Estimated by a model fitted to DFT

{"compound": "Fm-3m Cu(110) on P-6m2 WN(0001)", "method": "ML-r2SCAN+rVV10", "separation work [J m-2]": 4.5}
{"compound": "TaNi2(001) on top of titanium dioxide (100) (P42/mnm)", "method": "ML-r2SCAN+rVV10", "remark": "this method failed a lab check: work of separation", "separation work [J m-2]": 1.4}